ML-DFT-r2SCAN gives Ba1 Br1 F4 Tl1 (Pmn2<sub>1</sub>) an electron density of states mass of 0.60 m_e.